Machine-learning estimates, not calculations

estimated r2SCAN+rVV10 run on W(110) on N-ended Ti3AlN(001) (antiperovskite structure) (remark: this method has passed no lab check, and failed one on pairs that react) finished: work of separation = 4.05 J/m²
estimated r2SCAN+rVV10 run on I4_1md TaAs (001) on a P-3m1 MgBe2N2 (0001) substrate (remark: this method failed a lab check: work of separation) finished: work of separation = 0.43 J/m²
estimated r2SCAN+rVV10 run on R-3 CaSnO3 (10-14) on an Aem2 Bi2TeO5 (100) substrate finished: work of separation = 0.82 J/m²
estimated r2SCAN+rVV10 run on Fm-3m Cs2SnCl6 (111) on a P-42_1m BaSe3 (100) substrate finished: work of separation = 0.19 J/m²
estimated r2SCAN+rVV10 run on Fd-3m Si (100) on a Pnma Sb2Se3 (100) substrate finished: work of separation = 1.25 J/m²
estimated r2SCAN+rVV10 run on Fd-3m LaNi2 (111) on a Fm-3m ZrB12 (111) substrate finished: work of separation = 4.54 J/m²
estimated r2SCAN+rVV10 run on P-4m2 CdZnTe2 (112) [zincblende (110)] on a Fm-3m NaI (110) substrate finished: work of separation = 0.48 J/m²
estimated r2SCAN+rVV10 run on Fm-3m Pt (100) on an I4/mcm SrS2 (112) substrate (remark: this method failed a lab check: work of separation) finished: work of separation = 2.13 J/m²
estimated r2SCAN+rVV10 run on I4/mmm TiAl3 (001) on a Pm-3m MgPd (110) substrate finished: work of separation = 2.82 J/m²
estimated r2SCAN+rVV10 run on P6_3/mmc Ru (10-10) on a P-3m1 Ta2C (0001) substrate finished: work of separation = 6.41 J/m²
estimated r2SCAN+rVV10 run on C2/c SrSiO3 (10-1) on a R-3m SrZrN2 (10-14) substrate finished: work of separation = 0.76 J/m²
estimated r2SCAN+rVV10 run on P63/mmc AlTi4N3(0001) on Pm-3m FeNi3(110) finished: work of separation = 5.17 J/m²